Estimates, from a fitted model

Columns: ML-estimated elastic modulus [gigapascals]; ML-estimated highest optical phonon frequency [cm⁻¹]
Al0.5857Mg2.3428Ni2.0495Fe0.022 | 120 364
CaCo2 | 90 268
P63/mmc Nb1.1Co1.9 | 260 338
La4Nb | 43 136
P63/mmc Fe3.135Co0.165Sn | 140 281
MnGaCu2 | 110 220
SrY2AlC3 | 110 790
DyH14C2Se3ClO14 | 28 3046